Surrogate-model predictions

Q: What does ML-r²SCAN give for interstitial Sb diffusion in bixbyite scandium oxide (space group Ia-3, No. 206) (charge state -1)?
A: The migration barrier is 1.2 eV.

Q: What does ML-predicted HSE give for Sb on Sn's site next to interstitial Sn in rutile SnO2 (space group P42/mnm)?
A: The binding energy (positive if they attract) (Sb_Sn(+1) + Sn_i(+2) → Sb_Sn–Sn_i(+3)) is -0.61 eV.

Task: estimate the ML-estimated r²SCAN result for W migration by the interstitial mechanism in HfO2 (space group P21/c) (monoclinic, charge +4).
Answer: migration barrier 2.56 eV

Task: estimate the estimated HSE result for Ca on Zr's site next to Na on Hf's site in HfZrO4 (space group Pc) (an ordered alloy).
Answer: binding energy (positive if they attract) (between neutral defects) 1.06 eV